Surrogate-model predictions

crystal	space group	case	method	remark	result
argutite (GeO2)	-	Ga_Ge-Ga_Ge complex	surrogate HSE06	shallow levels aren't counted	0/-1 level, VBM-referenced 0.66 eV
ZrO2	P21/c	mobile interstitial Ti [+1], monoclinic	ML-estimated r2SCAN	-	migration barrier 2.77 eV